ML-DFT-r2SCAN predicts that Gd3Si5 deposited on AlN(0001) has an interfacial energy γ of 1.47 J/m².